ML estimates.

crystal	symmetry	theory	result
SrCa2CuO6	I4cm	ML-DFT-r2SCAN	hole effective mass mp* 4.2 m₀
Cu3Be2B3Te8	Pbcn	ML-r2SCAN+rVV10	hole effective mass mp* 0.42 m₀
Cu5AlO3S	I-42d	ML-r2SCAN+rVV10	hole effective mass mp* 2.25 m₀
CaAg2PdF6	C2/m	ML-DFT-r2SCAN	hole effective mass mp* 6.6 m₀
Sc2(CO3)3	I213	ML-DFT-r2SCAN	hole effective mass mp* 13.0 m₀
Y4B6C17	C2	ML-DFT-r2SCAN	hole effective mass mp* 0.59 m₀
Bi4(P2S6)3	P21/c	ML-r2SCAN+rVV10	hole effective mass mp* 2.06 m₀
KLi3PbO4	Fdd2	ML-DFT-r2SCAN	hole effective mass mp* 5.6 m₀
Ti3Pt4Bi2Ge2	I-42m	ML-DFT-r2SCAN	hole effective mass mp* 0.93 m₀
Zn3O(SO4)2	Cmcm	ML-DFT-r2SCAN	hole effective mass mp* 2.06 m₀
Li6AtBr5	C2/m	ML-r2SCAN+rVV10	hole effective mass mp* 1.30 m₀
Mn2Sn4F21	Pmm2	ML-r2SCAN+U	hole effective mass mp* 9.4 m₀
Mg2BaBr6	C2/m	ML-r2SCAN+U+rVV10	hole effective mass mp* 2.05 m₀
MnSb4Se7	Cm	ML-DFT-r2SCAN	hole effective mass mp* 0.60 m₀
VPS4	Pnma	ML-r2SCAN+U	hole effective mass mp* 3.2 m₀
Cs3CaGe2Br9	P-3m1	ML-r2SCAN+rVV10	hole effective mass mp* 0.59 m₀
BSe	C2/m	ML-DFT-r2SCAN	hole effective mass mp* 0.68 m₀
TmRhO3	Imma	ML-DFT-r2SCAN	hole effective mass mp* 1.84 m₀
C11H11N3O7	P-1	ML-r2SCAN+rVV10	hole effective mass mp* 11.6 m₀
CsRbIn2Se4	C2221	ML-DFT-r2SCAN	hole effective mass mp* 1.41 m₀
Be2Cd2PoO3	Pnma	ML-HSE06 with spin-orbit coupling where it matters, averaged at 300 K, over all directions	avg. mh* at the HSE06 level 0.47 m₀
K3CuSe2	R-3c	ML-r2SCAN+rVV10	hole effective mass mp* 9.9 m₀
Rb4Au2SbP	Amm2	ML-r2SCAN+rVV10	hole effective mass mp* 2.08 m₀
Li10N3I	P-6m2	ML-DFT-r2SCAN	hole effective mass mp* 2.66 m₀